Surrogate-model predictions

| Compound | Symmetry | System | Functional | Result |
|---|---|---|---|---|
| α-SnO | P4/nmm | Ag_Sn substitutional defect paired with substitutional Te on the O site at nearest-neighbour distance | ML-estimated HSE06 | binding energy (positive if they attract) (Ag_Sn(+1) + Te_O(0) → Ag_Sn–Te_O(+1)) 0.75 eV |
| bulk 2H-WS2 | - | single C atom replacing S as a nearest neighbour of Be at a site normally held by W | ML-predicted HSE06 | binding energy associated with Be_W(-1) + C_S(0) → Be_W–C_S(-1) 0.59 eV |
| wurtzite GaN | - | one Te atom in place of a host N atom in the first coordination shell of substitutional Mn on the Ga site | surrogate HSE06 | neutral binding energy 2.62 eV |
| monoclinic HfO2 | P21/c | As-on-O substitution next to a single W atom replacing Hf | ML-estimated HSE06 | neutral-state association energy 2.29 eV |
| wurtzite ZnO | P63mc | first-neighbour pair formed by Mg occupying one Zn site and substitutional Ge on the Zn site | estimated HSE06 | neutral-state association energy -0.01 eV |
| α-Ge | - | vacancy of Ge next to interstitial Fe | ML-estimated HSE06 | binding energy of the pair in charge state -1 1.79 eV |
| α-Al2O3 | - | one Y atom in place of a host Al atom as a nearest neighbour of the Hf-on-Al substitution | ML-predicted HSE06 | binding energy associated with Hf_Al(0) + Y_Al(0) → Hf_Al–Y_Al(0) 0.5 eV |
| zircon, ZrSiO4 | - | Fe_Zr-Mn_Zr complex | ML-estimated HSE06 | binding energy of the pair in charge state -2 -0.1 eV |
| hexagonal La2O3 | - | beryllium replacing a lanthanum atom next to tellurium substituting for oxygen | estimated HSE06 | binding energy at E_F = the conduction band's bottom 1.4 eV |
| silicon | - | Nb occupying one Si site and P on the Si sublattice side by side | ML-estimated HSE06 | complex binding energy, Nb_Si(0) + P_Si(+1) + e⁻ → Nb_Si–P_Si(0) 0.59 eV |
| periclase (MgO) | - | one Be atom in an interstitial position next to interstitial F | ML-HSE06 | association energy for Be_i(0) + F_i(-1) → Be_i–F_i(-1) 0.47 eV |
| diamond (C) | - | V_C-F_i complex | ML-HSE06 | energy lowering upon pairing, v_C(0) + F_i(-1) → v_C–F_i(-1) 4.2 eV |
| rutile GeO2 | - | Sn on the Ge sublattice in the first coordination shell of a single N interstitial | ML-estimated HSE06 | binding energy of the neutral pair -0.06 eV |
| rutile TiO2 | - | single Cu atom replacing Ti with an extra C atom between lattice sites as its nearest neighbour | estimated HSE06 | binding energy (positive if they attract) (Cu_Ti(-3) + C_i(+4) → Cu_Ti–C_i(+1)) 1.72 eV |
| monoclinic Ga2O3 | - | single Si atom replacing Ga with interstitial Li as its nearest neighbour | ML-estimated HSE06 | binding energy (positive if they attract) (Si_Ga(+1) + Li_i(+1) → Si_Ga–Li_i(+2)) -0.36 eV |
| tetragonal SrTiO3 | - | Sb at a site normally held by Ti with substitutional Ni on the Ti site as its nearest neighbour | ML-predicted HSE06 | equilibrium binding energy at mid-gap 0.04 eV |
| crystalline InGaZnO4, with Ga and Zn ordered in rows | - | one Sn atom in place of a host Zn atom paired with one Mg atom in place of a host Ga atom at nearest-neighbour distance | ML-HSE06 | binding energy for E_F pinned at mid-gap 0.76 eV |
| c-In2O3 | - | substitutional Ti on the In site directly beside Ca at a site normally held by In | surrogate HSE06 | binding energy (positive if they attract) (Ca_In(0) + Ti_In(+1) → Ca_In–Ti_In(+1)) 0.33 eV |
| zinc-blende GaAs | - | Te on the As sublattice in the first coordination shell of Co at an interstitial site | ML-HSE06 | charge-conserving binding energy for Te_As(+1) + Co_i(+1) → Te_As–Co_i(+2) -0.36 eV |
| 4H-SiC | - | germanium on the carbon site paired with germanium in place of one silicon atom | surrogate HSE06 | binding energy evaluated at the valence band's top -0.01 eV |
| rutile SnO2 | - | Ca_Sn-Nb_Sn pair | ML-HSE06 | binding energy when E_F lies at the conduction band's bottom 1.37 eV |
| cuprite Cu2O | - | Sr on Cu's site next to interstitial Be | estimated HSE06 | equilibrium binding energy at the valence band's top -1.24 eV |
| m-ZrO2 | - | Cr interstitial beside Al substituting for Zr | estimated HSE06 | fixed-charge binding energy for Al_Zr(-1) + Cr_i(+1) → Al_Zr–Cr_i(0) 1 eV |
| bulk 2H-MoS2 | - | Ca on Mo's site next to La on Mo's site | ML-predicted HSE06 | binding energy (positive if they attract) (Fermi level at the valence band's top) 1.42 eV |